Machine-learning estimates for materials that may not exist

Within ML-r2SCAN+rVV10, tetragonal AlTlAg₂Se₄ [I4̄, no. 82] is found to have a universal elastic anisotropy index of 0.99.
Within ML-DFT (r2SCAN), orthorhombic IrTeS [Pca2₁, no. 29] is found to have a universal elastic anisotropy index of 0.201.
YRhPdGe2 [I-4m2] was studied in ML-DFT (r2SCAN), where its universal elastic anisotropy index equals 0.40.
orthorhombic Bi₃Sc₄As [Cmmm, no. 65] was studied in ML-r2SCAN+rVV10, where its universal elastic anisotropy index equals 0.88.